Surrogate-model predictions

* I41/a BaAu2O4(110) on P63/mmc Na3As(10-10): ML-estimated r²SCAN+rVV10 interfacial work of separation 1.74 J m-2
* Pnma CaSnO3(010) on P4/nmm CaHI(001): ML-estimated r²SCAN+rVV10 interfacial work of separation 0.36 J m-2
* Cu3Au(111) on top of Ni2B(112): ML-estimated r²SCAN+rVV10 (remark: this method has passed no lab check, and failed one on pairs that react) interfacial work of separation 3.46 J m-2
* Fm-3m Ag(100) on Pm-3m CuAu3(111): ML-estimated r²SCAN+rVV10 interfacial work of separation 2.31 J m-2
* WSi2(101) [I4/mmm]/BaTiF6(01-12) [R-3m]: ML-estimated r²SCAN+rVV10 (remark: this method failed a lab check: work of separation) interfacial work of separation 0.55 J m-2
* YH2(110) [Fm-3m]/ZnS(100) [F-43m]: ML-estimated r²SCAN+rVV10 (remark: this method failed a lab check: work of separation) interfacial work of separation 1.85 J m-2
* ZrO2(110) [Fm-3m]/Cu2O(110) [Pn-3m]: ML-estimated r²SCAN+rVV10 interfacial work of separation 1.53 J m-2
* Co2MnSi(110) [Fm-3m]/YSi2(10-11) [P6/mmm]: ML-estimated r²SCAN+rVV10 interfacial work of separation 2.97 J m-2
* TaRu(110) [P4/mmm]/BaMoO4(101) [I41/a]: ML-estimated r²SCAN+rVV10 (remark: this method failed a lab check: work of separation) interfacial work of separation 1.35 J m-2
* Ru(0001) [P63/mmc]/Nb3Si2(110) [P4/mbm]: ML-estimated r²SCAN+rVV10 interfacial work of separation 5 J m-2
* MgCu2(100) [Fd-3m]/Tb(10-10) [P63/mmc]: ML-estimated r²SCAN+rVV10 interfacial work of separation 2.69 J m-2
* AuSn4(010) [Ccce]/WSi2(001) [I4/mmm]: ML-estimated r²SCAN+rVV10 interfacial work of separation 1.83 J m-2
* NbRh3(111) [Pm-3m]/Bi(0001) [R-3m]: ML-estimated r²SCAN+rVV10 interfacial work of separation 1.69 J m-2
* NbAs(001) [I41md]/MgSiN2(010) [Pna21]: ML-estimated r²SCAN+rVV10 (remark: this method failed a lab check: work of separation) interfacial work of separation 2.7 J m-2
* MgPd(110) [Pm-3m]/TaIr3(111) [Pm-3m]: ML-estimated r²SCAN+rVV10 interfacial work of separation 3.48 J m-2
* R-3 CaSnO3(0001) on R-3m Ba2PCl(0001): ML-estimated r²SCAN+rVV10 interfacial work of separation 0.21 J m-2
* NbGe2(10-10) [P6222]/TaRu(111) [P4/mmm]: ML-estimated r²SCAN+rVV10 interfacial work of separation 4.04 J m-2
* ZnGa2O4(110) [Fd-3m]/GdAlO3(100) [Pnma]: ML-estimated r²SCAN+rVV10 interfacial work of separation 1.82 J m-2
* Im-3m W(100) on P63/mmc Tm(10-11): ML-estimated r²SCAN+rVV10 interfacial work of separation 3.89 J m-2
* RbO(001) [Immm]/GaN(110) [F-43m]: ML-estimated r²SCAN+rVV10 interfacial work of separation 0.39 J m-2
* WSi2(101) [I4/mmm]/Ru5Si3(100) [Pbam]: ML-estimated r²SCAN+rVV10 interfacial work of separation 4.8 J m-2
* HoRh(110) [Pm-3m]/W2C(010) [Pbcn]: ML-estimated r²SCAN+rVV10 interfacial work of separation 3.88 J m-2
* Nb3Au(100) [Pm-3n]/Lu(0001) [P63/mmc]: ML-estimated r²SCAN+rVV10 interfacial work of separation 3.52 J m-2
* Pnma Pt3Ge2(100) on R3m KNO3(11-20): ML-estimated r²SCAN+rVV10 (remark: this method failed a lab check: work of separation) interfacial work of separation 0.54 J m-2